Machine-learning estimates, not calculations

Within ML-estimated r2SCAN+rVV10, copper(111) deposited on polar orthorhombic hafnia-structured zirconia(210) (remark: this method failed a lab check: a work of adhesion's change between two substrates) is found to have a separation work of 1.12 J m-2. a lead telluride (100) (Fm-3m)/Si2CN4(100) (Aea2) junction was studied in ML-estimated r2SCAN+rVV10, where its ideal work of separation (W_sep) equals 0.68 J m-2. Within ML-estimated r2SCAN+rVV10, P63/mmc Ho(0001) on Pm-3m YbIn(111) is found to have an ideal work of separation (W_sep) of 2.48 J m-2. AgMg(110) deposited on titanium nitride (110) was studied in ML-estimated r2SCAN+rVV10 (remark: this method has passed no lab check, and failed one on pairs that react), where its separation work equals 2.18 J m-2. Within ML-estimated r2SCAN+rVV10, P63/mcm Zr5Si3(0001) on P-3m1 BaMg2Sb2(0001) (remark: this method failed a lab check: work of separation) is found to have an ideal work of separation (W_sep) of 2.4 J m-2. Within ML-estimated r2SCAN+rVV10, a ScNi2(110) (Fd-3m)/calcium tungstate (112) (I41/a) junction (remark: this method failed a lab check: work of separation) is found to have an ideal work of separation (W_sep) of 1.37 J m-2. a Ti8C5(01-15) (R-3m)/Y4C5(100) (Pbam) junction was studied in ML-estimated r2SCAN+rVV10, where its ideal work of separation (W_sep) equals 1.62 J m-2. a tungsten mononitride (10-12) (P-6m2)/CuAu3(111) (Pm-3m) junction was studied in ML-estimated r2SCAN+rVV10, where its ideal work of separation (W_sep) equals 3.6 J m-2. Within ML-estimated r2SCAN+rVV10, a Cu3Al(021) (Pmmn)/arsenic telluride (100) (C2/m) junction (remark: this method failed a lab check: work of separation) is found to have an ideal work of separation (W_sep) of 1.13 J m-2. Within ML-estimated r2SCAN+rVV10, Fd-3m ZrW2(110) on P63/mmc Pt2B(0001) is found to have an ideal work of separation (W_sep) of 5.06 J m-2. cobalt(0001) deposited on tungsten trioxide (−101) was studied in ML-estimated r2SCAN+rVV10 (remark: this method failed a lab check: a work of adhesion's change between two substrates), where its separation work equals 1.04 J m-2. a zinc sulfide (110) (F-43m)/platinum dioxide (010) (Pnnm) junction was studied in ML-estimated r2SCAN+rVV10, where its ideal work of separation (W_sep) equals 1.03 J m-2. a boron phosphide (100) (F-43m)/SnF3(100) (Fm-3m) junction was studied in ML-estimated r2SCAN+rVV10, where its ideal work of separation (W_sep) equals 1.26 J m-2. Within ML-estimated r2SCAN+rVV10, an alumina(0001) (R-3c)/SmSI(0001) (R-3m) junction is found to have an ideal work of separation (W_sep) of 0.47 J m-2. Within ML-estimated r2SCAN+rVV10, P4/mmm CoPt(001) on P42/nmc Nb4O5(101) is found to have an ideal work of separation (W_sep) of 2.67 J m-2. a tungsten(110) (Im-3m)/CuBS2(101) (I-42d) junction was studied in ML-estimated r2SCAN+rVV10 (remark: this method failed a lab check: work of separation), where its ideal work of separation (W_sep) equals 2.85 J m-2. Within ML-estimated r2SCAN+rVV10, a Sr3As4(010) (Fdd2)/potassium niobate (010) (Amm2) junction is found to have an ideal work of separation (W_sep) of 1.01 J m-2. a sodium(100) (Im-3m)/actinium(100) (Fm-3m) junction was studied in ML-estimated r2SCAN+rVV10, where its ideal work of separation (W_sep) equals 0.89 J m-2. Within ML-estimated r2SCAN+rVV10, P4/mmm CuAu(001) on P63mc MoN(10-10) is found to have an ideal work of separation (W_sep) of 3.33 J m-2. Within ML-estimated r2SCAN+rVV10, a ZrPtGe(100) (Pnma)/gallium oxide (100) (C2/m) junction (remark: this method failed a lab check: work of separation) is found to have an ideal work of separation (W_sep) of 2.57 J m-2. Within ML-estimated r2SCAN+rVV10, a nickel antimonide (10-10) (P63/mmc)/HoTl(100) (Pm-3m) junction is found to have an ideal work of separation (W_sep) of 2.59 J m-2. a Nb5Se4(110) (I4/m)/nickel(100) (Fm-3m) junction was studied in ML-estimated r2SCAN+rVV10, where its ideal work of separation (W_sep) equals 2.51 J m-2. P4/mmm MnPt(101) on P6/mmm YCo5(10-10) was studied in ML-estimated r2SCAN+rVV10, where its ideal work of separation (W_sep) equals 3.7 J m-2. Cmmm Nb5B6(010) on Fm-3m CsH(100) was studied in ML-estimated r2SCAN+rVV10 (remark: this method failed a lab check: work of separation), where its ideal work of separation (W_sep) equals 1.13 J m-2. Within ML-estimated r2SCAN+rVV10, a PaAs(100) (Fm-3m)/trinickel diselenide (10-11) (R32) junction is found to have an ideal work of separation (W_sep) of 2.07 J m-2. Within ML-estimated r2SCAN+rVV10, P63/mmc Pr(0001) on F-43m GaAs(110) (remark: this method failed a lab check: work of separation) is found to have an ideal work of separation (W_sep) of 2.08 J m-2. Within ML-estimated r2SCAN+rVV10, a Pd5B2(100) (C2/c)/tungsten disulfide (0001) (P63/mmc) junction (remark: this method failed a lab check: work of separation) is found to have an ideal work of separation (W_sep) of 1.13 J m-2. a bismuth(0001) (R-3m)/bismuth oxyfluoride (001) (P4/nmm) junction was studied in ML-estimated r2SCAN+rVV10 (remark: this method failed a lab check: work of separation), where its ideal work of separation (W_sep) equals 0.31 J m-2. a niobium gallium carbide (0001) (P63/mmc)/Mo3Te4(11-20) (R-3) junction was studied in ML-estimated r2SCAN+rVV10, where its ideal work of separation (W_sep) equals 2.2 J m-2. a Zr5Te4(100) (I4/m)/potassium hexafluorosilicate (110) (Fm-3m) junction was studied in ML-estimated r2SCAN+rVV10 (remark: this method failed a lab check: work of separation), where its ideal work of separation (W_sep) equals 0.26 J m-2. silver(001) deposited on zirconium carbide (001) was studied in ML-estimated r2SCAN+rVV10 (remark: this method has passed no lab check, and failed one on pairs that react), where its separation work equals 1.53 J m-2. Fd-3m YRh2(110) on I-42d ZnSnSb2(110) was studied in ML-estimated r2SCAN+rVV10 (remark: this method failed a lab check: work of separation), where its ideal work of separation (W_sep) equals 2.57 J m-2.